Surrogate-model predictions

Within ML-predicted HSE, the yttrium–molybdenum complex (YHf–MoHf) in monoclinic HfO₂ (P2₁/c, No. 14) (remark: shallow levels aren't counted) is found to have a transition level above valence band (+1/0) of 2.83 eV.

Interstitial palladium diffusion in garnet Y₃Al₅O₁₂ (q = +2) was studied in ML-estimated HSE, where its migration barrier equals 1.02 eV.